README: all listed values are machine-learned estimates of what the stated method would give and should not be cited as calculations or measurements. Some random noise has been added.

Here the defect binding energy (pair and separate parts all uncharged, positive means bound) for one Cl atom in place of a host N atom as a nearest neighbour of a single Fe atom replacing B in BN (F-43m) is given by ML-HSE06 as 1.2 eV.
Going by ML-HSE06, the incremental binding energy (separate cluster and interstitial minus the combined complex, all neutral) for W at an interstitial site bound to a vacancy with three Zn on neighbouring lattice sites in Ge should be 2.6 eV.
Q: What is the ML-r2SCAN interfacial dopant segregation energy for Zn at an interstitial site in the interfacial region of amorphous Lu2O3/Ge(001) (remark: an idealized interface; a learned potential made the glass)? A: -2.0 eV.
The ML-HSE06 value of the binding energy (drop in energy from two distant neutral defects to one neutral pair) for the nearest-neighbour pair of one Ti atom in an interstitial position and an interstitial Li atom in rutile TiO2 is -0.1 eV.
When the Ti interstitial where Ti meets Si(110) (remark: an idealized interface) is treated with ML-r2SCAN, the segregation energy (negative when the best interface site is more stable than a site inside the semiconductor) is -3.26 eV.
Our ML-r2SCAN estimate of the dopant segregation energy for Ga on the Si sublattice in the interfacial region of Pb/Si(110) (remark: an idealized interface) is -0.40 eV.
With exchange and correlation described by ML-r2SCAN, the relaxed adhesion energy (work per area to split the interface, minimized over which surface keeps the impurity) for the In(101)/tetragonal zirconia-type ZrO2(001) stack with 0.71 ML of F between the layers (remark: not checked against measurements) is about 1.2 J/m2.
If ML-HSE06 is used for one Sb atom in place of a host Si atom with W substituting for Ge as its nearest neighbour in SiGe, ordered as zinc blende (the real alloy is random), the resulting pair dissociation energy (energy needed to split the neutral pair into isolated neutral defects) is about 1.5 eV.
For a substitutional Sb atom at the plane of contact between Re and Si(110) (remark: an idealized interface), the bulk-to-interface segregation energy expected from ML-r2SCAN is -0.9 eV.
Checked the ML-HSE06 neutral complex binding energy for InGaZnO4 with an extra Nb atom between lattice sites sitting right next to the B interstitial and got 0.1 eV.
System: CuAu(101) in contact with monoclinic tungsten trioxide-type WO3(001) across an interface containing S impurities at 6.5e14 cm⁻² (remark: not checked against measurements); functional: ML-r2SCAN; interfacial work of separation (both surfaces relaxed, impurity retained by the one that binds it more strongly): about 0.1 J/m².
